Learned estimates of DFT results for real and hypothetical materials (not first-principles results).

1. Cu2SrSiS4 (I-4): ML-r²SCAN bulk modulus 64 GPa
2. Dy3Fe8O16 (Cmme): ML-r²SCAN+U bulk modulus 175 GPa
3. Mo3Ti2BeN6 (I-4): ML-r²SCAN bulk modulus 303 GPa
4. Sr3TiO5 (strontium titanium oxide) (P4/ncc): ML-r²SCAN+U bulk modulus 75 GPa
5. ScMn2Si2 (scandium manganese silicide) (Pbcm): ML-r²SCAN bulk modulus 114 GPa
6. MnSnO4 (manganese tin oxide) (P2/c): ML-r²SCAN+U bulk modulus 218 GPa
7. Nd6SnGe2N3 (Cmc2_1): ML-GGA-PBEsol bulk modulus 83 GPa
8. Sr6Ag2Ir5Pd5Au2 (C2/m): ML-r²SCAN bulk modulus 95 GPa